Output of a DFT surrogate for possibly hypothetical materials (not first-principles results)

[ML-r²SCAN] tetragonal Zn₄ScBa₅ (P4/mmm, No. 123): reflectance (650 nm) = 56 %
[ML-r²SCAN] SrLa (P4/mmm): reflectance (650 nm) = 62 %
[ML-r²SCAN] RuTaGe2Sb2 (I4/m): reflectance (650 nm) = 49 %
[ML-r²SCAN] orthorhombic Sn₁₆Ag₁₅Ga₂₄Al₁₅ (Immm, No. 71): reflectance (650 nm) = 76 %
[ML-r2SCAN+rVV10] trigonal BiCuSb₂ (P3̄, No. 147): reflectance (650 nm) = 65 %
[ML-r²SCAN] BaSr7Ca4Sn8 (R-3m): reflectance (650 nm) = 44 %
[ML-r²SCAN] La2Pr2Rh3 (I213): reflectance (650 nm) = 54 %
[ML-r2SCAN+rVV10] tetragonal BiPt₂BaP (P4/nmm, No. 129): reflectance (650 nm) = 49 %
[ML-r²SCAN] orthorhombic IrCo₂Mn (Cmcm, No. 63): reflectance (650 nm) = 62 %
[ML-r²SCAN] Y4Mg3Co (P4/mmm): reflectance (650 nm) = 50 %
[ML-r²SCAN] tetragonal RhIrTm₂ (P4/mmm, No. 123): reflectance (650 nm) = 65 %
[ML-r²SCAN] monoclinic AlZn₃Ir₂ (C2/c, No. 15): reflectance (650 nm) = 52 %
[ML-r²SCAN] tetragonal Ru₈Co₆Nb₄Sc (P4/mmm, No. 123): reflectance (650 nm) = 61 %
[ML-r²SCAN] monoclinic Rh₃DyGe₂ (P2/m, No. 10): reflectance (650 nm) = 57 %
[ML-r²SCAN] orthorhombic Ga₅Pt₃Ce₂ (Ibam, No. 72): reflectance (650 nm) = 53 %
[ML-r²SCAN] tetragonal In₈Hf₄La (I4/mmm, No. 139): reflectance (650 nm) = 54 %